Every entry in this file is a machine-learned estimate of what the listed functional would return, not a calculated or measured result. Some random noise has been added.

Result for the (Br_O–Mg_Ge) defect complex in rutile germanium(IV) oxide (P4_2/mnm, No. 136), surrogate HSE06 hybrid DFT level, binding energy (positive if they attract) (between neutral defects): 4.3 eV.
For a system consisting of C on Sn's site next to interstitial Sc in alpha-SnO (P4/nmm), the surrogate HSE06 hybrid DFT pair binding energy (> 0 is attractive) for neutral pair from neutral constituents is 1.70 eV.
The surrogate HSE06 hybrid DFT functional places the association energy for neutral defects (isolated defects minus complex) for the (V_O + Re_Ce) complex in fluorite cerium dioxide at 0.79 eV.
[surrogate HSE06 hybrid DFT] The binding energy E<sub>b</sub> (> 0 is attractive) for neutral pair from neutral constituents for the Ge–Bi complex (Ge<sub>Zr</sub>–Bi<sub>O</sub>) in zircon (ZrSiO<sub>4</sub>) is 3.2 eV.
For a lithium–oxygen defect pair (Li_i–O_i) in cubic zinc monosulfide, the surrogate HSE06 hybrid DFT binding energy (positive if they attract) (between neutral defects) is 2.55 eV.
Evaluating the binding energy (positive if they attract) (between neutral defects) for In on Hf's site next to Ru on Hf's site in HfO2 (Pca21) with surrogate HSE06 hybrid DFT gives 0.7 eV.
Within surrogate HSE06 hybrid DFT, the pair binding energy for neutral pair from neutral constituents (> 0 is attractive) for S on O's site next to interstitial Al in wurtzite ZnO (P63mc) comes to about -0.39 eV.
